Surrogate-model predictions

F on O's site next to Ga on Zr's site in HfZrO4 in Pc (an ordered alloy) was studied in estimated HSE06, where its binding energy (positive if they attract) (between neutral defects) equals 4.89 eV.